Approximate values from a learned model (not simulated directly)

crystal	space group	theory	result
Ir3AlSi3	P4_1	ML-r2SCAN	plasma frequency 1.88 eV
CaPu10TlTe8	C2/c	ML-r2SCAN+rVV10, from the Fermi surface	mean plasma frequency 1.00 eV
ZrAg2	Cmcm	ML-r2SCAN	plasma frequency 3.21 eV
SrScAs	P4/nmm	ML-r2SCAN+rVV10	plasma frequency 1.91 eV
Y15ScCd2Ag3	Pmm2	ML-r2SCAN	plasma frequency 1.47 eV
Zr4TaFe5	P4/mmm	ML-r2SCAN	plasma frequency 3.47 eV
BiSb3	Pmm2	ML-r2SCAN+rVV10	plasma frequency 1.78 eV
Ni3PtSi4	P2_1/m	ML-r2SCAN, from the Fermi surface	mean plasma frequency 4.78 eV
Sc6CoPo2	P-62m	ML-r2SCAN	plasma frequency 1.88 eV
Sc3Rh	Pnma	ML-r2SCAN	plasma frequency 1.68 eV
Zr6RuGe2	P-62m	ML-r2SCAN	plasma frequency 3.25 eV
FeZnSn	F-43m	ML-r2SCAN	plasma frequency 4.61 eV